Compound; Space group; Theory; Workfunction [eV]
HfCuSb(100); F-43m, cubic; ML-r²SCAN; 4.06